Neural-network predictions for known or invented materials (not simulated directly):

MoTe$_2$ monolayer contacted by RuAl(110); ML-r²SCAN+rVV10; energy per unit area to separate the interface into unrelaxed slabs 1.53 J/m²
a-Ge$_{34}$Sb$_{12}$Se$_{34}$Te$_{20}$; ML-r²SCAN with HSE06's shift (remark: a learned potential made the glass; this method failed a lab check); estimated Tauc-plot optical bandgap 0.76 eV